ML estimates (not simulated directly).

Sc2Zr5O13 [R3], Pd_O defect
functional: ML-HSE06
remark: further charges may be stable
transition level above valence band (+1/0): 3.15 eV

NaMoSbO5 [P21/c], Sb_Mo defect
functional: ML-HSE06
remark: further charges may be stable
transition level above valence band (+1/0): 1.42 eV

ordered Hg0.25Cd0.75Te [P-43m], Te_Hg defect
functional: ML-HSE06
remark: further charges may be stable
transition level above valence band (+1/0): 0.36 eV

Se5S [P2/c], Se_S defect
functional: ML-HSE06
remark: further charges may be stable
transition level above valence band (+1/0): 0.09 eV

ZnGeAsP [Fddd], Sb_Ge defect
functional: ML-r2SCAN with HSE06 band edges
remark: further charges may be stable
transition level above valence band (+1/0): 1.10 eV

Ba2SnO4 (barium orthostannate) [I4/mmm], V_O defect
functional: ML-r2SCAN with HSE06 band edges
remark: further charges may be stable
transition level above valence band (+1/0): 2.76 eV

Sr2SeF2 [I4/mmm], Se vacancy
functional: ML-HSE06
remark: further charges may be stable
transition level above valence band (+1/0): 2.71 eV

La2MoO6 [I41/acd], C_O defect
functional: ML-r2SCAN with HSE06 band edges
remark: further charges may be stable
transition level above valence band (+1/0): 2.36 eV

K2CaCdSb2 [P-4m2], In_Cd defect
functional: ML-r2SCAN+rVV10 with HSE06 band edges
remark: further charges may be stable
transition level above valence band (+1/0): 1.19 eV

RhF3 (rhodium trifluoride) [R-3c], H_i defect
functional: ML-HSE06
remark: further charges may be stable
transition level above valence band (+1/0): 2.14 eV

half-Heusler yttrium platinum antimonide, Sn_Sb defect
functional: ML-r2SCAN with HSE06 band edges
remark: further charges may be stable
transition level above valence band (+1/0): 0.01 eV

RbAgSe4 [P212121], Br_Se defect
functional: ML-r2SCAN+rVV10 with HSE06 band edges
remark: further charges may be stable
transition level above valence band (+1/0): 0.63 eV

BaY2Te4 [Pnma], V_Te defect
functional: ML-HSE06
remark: further charges may be stable
transition level above valence band (+1/0): 1.41 eV

BiAl2Se4 [P4/nnc], Br_Se defect
functional: ML-HSE06
remark: further charges may be stable
transition level above valence band (+1/0): 2.28 eV

AgCdInSe3 [Cm], interstitial H
functional: ML-r2SCAN+rVV10 with HSE06 band edges
remark: further charges may be stable
transition level above valence band (+1/0): 0.72 eV

dolomite-type MgSn(BO3)2, vanadium-for-boron substitution
functional: ML-HSE06
remark: further charges may be stable
transition level above valence band (+1/0): 2.78 eV

ScS3 [P21/m], O_S defect
functional: ML-HSE06
remark: further charges may be stable
transition level above valence band (+1/0): 0.24 eV

CaMn4O6 [P21], Fe_Mn defect
functional: ML-r2SCAN with HSE06 band edges
remark: further charges may be stable
transition level above valence band (+1/0): 1.07 eV

LiVOsSi [F-43m], Vac_Li defect
functional: ML-HSE06
remark: further charges may be stable
transition level above valence band (+1/0): 0.07 eV

Sr5Ta4Se15 [P-3m1], V_Ta defect
functional: ML-r2SCAN with HSE06 band edges
remark: further charges may be stable
transition level above valence band (+1/0): 0.41 eV

β-tellurium trioxide, C_O defect
functional: ML-r2SCAN with HSE06 band edges
remark: further charges may be stable
transition level above valence band (+1/0): 2.76 eV

LiRhF6 [R-3], Ti_Rh defect
functional: ML-r2SCAN with HSE06 band edges
remark: further charges may be stable
transition level above valence band (+1/0): 1.03 eV

Ba2Ge [Pnma], Sn_Ge defect
functional: ML-r2SCAN with HSE06 band edges
remark: further charges may be stable
transition level above valence band (+1/0): 0.06 eV

YGG (yttrium gallium garnet), Zr_Y defect
functional: ML-HSE06
remark: further charges may be stable
transition level above valence band (+1/0): 4.62 eV